Compound & Method & Electron Schottky barrier [eV] \\
\hline
Ir(111)–wurtzite-structured GaN(112̄0) interface & ML-r²SCAN+rVV10 with HSE06 band edges & 1.53 \\
CuPd(110) on GeO2(101) (rutile structure) & ML-r²SCAN+rVV10 with HSE06 band edges & 0.82 \\
Ta(110)–wolframite-structured MgWO₄(1̄11) interface & ML-r²SCAN+rVV10 with HSE06 band edges & 0.72 \\
Hf(0001) on Y2SiO5(001) (X2 oxyorthosilicate structure) & ML-r²SCAN+rVV10 with HSE06 band edges & 2.18 \\
TiAl(101)–Ca-terminated orthorhombic perovskite-structured CaZrO₃(010) interface & ML-r²SCAN+rVV10 with HSE06 band edges & 1.00 \\
Al₃Sc(111)–HfO₂(101) (tetragonal zirconia type) interface & ML-r²SCAN+rVV10 with HSE06 band edges & 1.87 \\
La(001)–scheelite-structured LiYF₄(101) interface & ML-r²SCAN+rVV10 with HSE06 band edges & 2.34 \\
Y(0001) on YVO4(110) (zircon structure) & ML-r²SCAN+rVV10 with HSE06 band edges & 0.33 \\
Ir(001)–fluorite-structured CaF₂(111) interface & ML-r²SCAN+rVV10 with HSE06 band edges & 4.60 \\
Na(110)–rock salt-structured NaF(001) interface & ML-r²SCAN+rVV10 with HSE06 band edges & 1.92 \\
Ag(111)–scheelite-structured CaWO₄(001) interface & ML-r²SCAN+rVV10 with HSE06 band edges & 1.13 \\
Be(0001)–rhombohedral trifluoride-structured AlF₃(112̄0) interface & ML-r²SCAN+rVV10 with HSE06 band edges & 2.55 \\
Ti(0001) on LiF(001) (rock salt structure) & ML-r²SCAN+rVV10 with HSE06 band edges & 4.61 \\
Mo(110)–rock salt-structured SrO(110) interface & ML-r²SCAN+rVV10 with HSE06 band edges & 0.91 \\
CuAu(101)–ilmenite-structured MgTiO₃(0001) interface & ML-r²SCAN+rVV10 with HSE06 band edges & 2.48 \\
Zn(0001)–wolframite-structured InTaO₄(1̄11) interface & ML-r²SCAN+rVV10 with HSE06 band edges & 1.71 \\
La(111) on Nb2O5(110) (B-type pentoxide structure) & ML-r²SCAN+rVV10 with HSE06 band edges & 0.32 \\
Li(110)–zircon-structured YVO₄(110) interface & ML-r²SCAN+rVV10 with HSE06 band edges & 0.23 \\
La(111)–K-terminated cubic perovskite-structured KMgF₃(001) interface & ML-r²SCAN+rVV10 with HSE06 band edges & 2.50 \\
Rh(111)–monoclinic tungsten trioxide-structured WO₃(1̄01) interface & ML-r²SCAN+rVV10 with HSE06 band edges & 0.06 \\
Cr(110)–thortveitite-structured Y₂Si₂O₇(111) interface & ML-r²SCAN+rVV10 with HSE06 band edges & 1.94 \\
Ta(110)–Sr-terminated orthorhombic perovskite-structured SrSnO₃(010) interface & ML-r²SCAN+rVV10 with HSE06 band edges & -0.26 \\
Rh(111)–β-NaFeO2-structured LiGaO₂(010) interface & ML-r²SCAN+rVV10 with HSE06 band edges & 1.89 \\
Au(111)–zircon-structured YPO₄(100) interface & ML-r²SCAN+rVV10 with HSE06 band edges & 4.29 \\
V(110)–matlockite-structured LaOCl(001) interface & ML-r²SCAN+rVV10 with HSE06 band edges & 1.32 \\
Mo(110)–zinc blende-structured BAs(110) interface & ML-r²SCAN+rVV10 with HSE06 band edges & 1.40 \\
Os(0001)–β-NaFeO2-structured MgSiN₂(100) interface & ML-r²SCAN+rVV10 with HSE06 band edges & 3.30 \\
Ca(111)–Ca-terminated orthorhombic perovskite-structured CaZrO₃(010) interface & ML-r²SCAN+rVV10 with HSE06 band edges & 0.81 \\
Sb(0001)–antifluorite-structured Li₂O(111) interface & ML-r²SCAN+rVV10 with HSE06 band edges & 5.43 \\
Zr(0001)–fluorite-structured ThO₂(110) interface & ML-r²SCAN+rVV10 with HSE06 band edges & 1.80 \\
CuAu(101)–monoclinic tungsten trioxide-structured WO₃(1̄01) interface & ML-r²SCAN+rVV10 with HSE06 band edges & 0.06 \\
Cu(001)–cubic perovskite-structured KMgF₃(110) interface & ML-r²SCAN+rVV10 with HSE06 band edges & 3.31 \\